Estimated by a model fitted to DFT

- rhombohedral LiPb (011̄2) grown on Cu3Au-type HfIr₃ (100): ML-estimated r2SCAN+rVV10 interface separation energy 3.13 J/m²
- orthorhombic IrGe (001) grown on orthorhombic HfSi (001): ML-estimated r2SCAN+rVV10 interface separation energy 2.85 J/m²
- I4/mmm Li2CN2(101) on Cmcm CaPtO3(010): ML-estimated r2SCAN+rVV10 interface separation energy 1.52 J/m²
- cubic YSe (100) grown on orthorhombic LaInO₃ (100): ML-estimated r2SCAN+rVV10 (remark: this method failed a lab check: work of separation) interface separation energy 1.58 J/m²
- trigonal Ag₂F (101̄0) grown on cubic MgAu (110): ML-estimated r2SCAN+rVV10 interface separation energy 2.24 J/m²
- hexagonal PdTe (0001) grown on cubic Ir (110): ML-estimated r2SCAN+rVV10 interface separation energy 3.54 J/m²
- hexagonal Zn (0001) grown on rhombohedral NaLuS₂ (101̄4): ML-estimated r2SCAN+rVV10 (remark: this method failed a lab check: work of separation) interface separation energy 0.63 J/m²
- tetragonal Nb₅Se₄ (100) grown on cubic Li₂S (111): ML-estimated r2SCAN+rVV10 (remark: this method failed a lab check: work of separation) interface separation energy 0.2 J/m²
- P3m1 CuScS2(11-20) on Pm-3m SrZrO3(110): ML-estimated r2SCAN+rVV10 interface separation energy 1.24 J/m²
- orthorhombic ZrGeTe₄ (010) grown on chalcopyrite MgGeP₂ (110): ML-estimated r2SCAN+rVV10 interface separation energy 0.37 J/m²
- cubic GaSb (110) grown on orthorhombic MgTe₂O₅ (110): ML-estimated r2SCAN+rVV10 interface separation energy 0.54 J/m²
- rhombohedral MoB₂ (101̄4) grown on orthorhombic YSi (010): ML-estimated r2SCAN+rVV10 interface separation energy 2.35 J/m²